Sn (space group I4₁/amd, #141), dilute Ni dopant by ML-DFT-r2SCAN → solution energy referenced to the solute's elemental chemical potential 0.56 eV
Hf₄Zr₃N (space group Cmc2₁, #36), (010) slab by ML-RPBE → Ead of C using RPBE 0.50 eV
Zn₂Si₂Sn₃GeO₁₃ (space group P1̄, #2) by ML-DFT-HSE06 → predicted band gap 2.95 eV
Al₃PS₃ (space group P4̄, #81), (100) slab, from the bulk band edges by ML-DFT-HSE06 → ionization potential (IP) 6.94 eV
Na₄Ga₃Pb₃O₁₂Br (space group P4̄3n, #218) by ML-DFT-r2SCAN → shear modulus G 13.7 GPa
Si(PO₄)Cl (space group C2/c, #15), (110) slab by ML-DFT-r2SCAN → ionization potential (IP) 8.88 eV
PbTa on amorphous Al₂O₃, interfacial oxygen 7 nm⁻² by ML-DFT-r2SCAN (remark: a learned potential made the glass) → work per unit area to separate the interface without relaxation 1.78 J/m²
Li₁₄Pt₅B₁₀C₁₀ (space group R3̄m, #166), (0001) slab by ML-r2SCAN+D4 → WF 5.03 eV